A fitted model's guesses for real and hypothetical materials

When MnNiPtCu [F-43m] is calculated with ML-HSE06, the estimated band gap is 0.00 eV.
We ran ML-r²SCAN on crystalline Ti3Nb on amorphous Al2O3 (remark: a learned potential made the glass; this method failed a lab check) and found that its EWF is 3.73 eV.
We ran ML-HSE06 on Pd incorporated on the Sr sublattice (PdSr) in SrBe₂N₂ [I4/mcm] (remark: further charges may be stable) and found that its (0/−) thermodynamic transition level above the valence band edge is 1.38 eV.
We ran ML-PBEsol on a (11-2)-oriented ZrGa₂Al₃ surface [C2/c] and found that its surface energy σ is 1.13 J/m².